# Neural-network predictions for materials that may not exist (not first-principles results)

With ML-r2SCAN+rVV10 with HSE06 band edges, we obtain for Ir(111) deposited on V2O5(001) a Schottky barrier to the conduction band of 0.5 eV.

With ML-PBEsol, we obtain for AgZn3 (space group No. 139) a bulk resistivity at room temperature of 5 μΩ·cm.

With ML-r2SCAN, we obtain for the (111) surface of TmMn4Al8 (space group I4/mmm) a surface formation energy of 1.7 J/m^2.

With ML-r2SCAN, we obtain for a Ba3Pt2ZrO9(0 1 0) slab (space group No. 63) (from the bulk band edges) a valence band maximum below the vacuum level of 3.4 eV.